Approximate values: calculated results with some random noise added.

The transition level above valence band (0/-1) that approximate r²SCAN assigns to a pair made of Mg on the Ga site and a vacancy on the Ga sublattice in gallium(III) nitride (GaN) (remark: the host may rearrange around Mg_Ga–v_Ga(0); Mg_Ga–v_Ga can rearrange into a lower defect) is about -0.17 eV.
The entry for a pair made of In on the Ga site and Li on the Ga site in gallium(III) nitride (GaN) records the approximate r²SCAN transition level above valence band (-1/-2) as 0.77 eV.
The approximate PBE0 number for the transition level above valence band (0/-1) of a pair made of B on the Mg site and a vacancy on the Mg sublattice in magnesia (MgO) is about 1.02 eV.
The table lists the approximate r²SCAN transition level above valence band (+1/-1) for a pair made of Ti on the Hf site and N at an interstitial site in baddeleyite-type hafnium dioxide (remark: Ti_Hf–N_i can rearrange into a lower defect) as about 2.1 eV.
What does approximate r²SCAN give for the transition level above valence band (+1/0) of a pair made of Al on the B site and Be on the B site in hexagonal boron nitride? about -0.11 eV.
[approximate r²SCAN] The transition level above valence band (+4/+2) for a vacancy of O next to a vacancy of O in rhombohedral LaAlO3 (R-3c) is 2.5 eV.
The predicted transition level above valence band (+1/0) for a pair made of Hf on the Ge site and Si on the Ge site in alpha-quartz germanium oxide (P3121), using approximate PBE0, is 0.5 eV.
For a pair made of Ge on the Al site and H at an interstitial site in aluminum nitride (AlN), we find the approximate r²SCAN transition level above valence band (+2/0) to be 2.90 eV.
